According to ML-RPBE, the (010) surface plane of Hf$_{6}$Ta$_{21}$P$_{2}$C$_{14}$S$_{15}$ (Pm, monoclinic) has an adsorption energy of atomic hydrogen at the GGA-RPBE level of -0.26 eV.

According to ML-r²SCAN, the (131) surface plane of Sc$_{2}$Ni$_{6}$C (Cmcm, orthorhombic) has a H adsorption energy (r2SCAN) of -0.97 eV.

At the ML-r²SCAN level, the (001) surface plane of AgGa$_{3}$As$_{2}$Te$_{2}$ (P$\bar{4}$m2, tetragonal) shows a F adsorption energy (r2SCAN) of 0.57 eV.

At the ML-r²SCAN level, the (10$\bar{1}$2) surface plane of PuScB$_{4}$ (P6/mmm, hexagonal) shows a CO adsorption energy using the regularized-restored SCAN (r²SCAN) functional of -2.27 eV.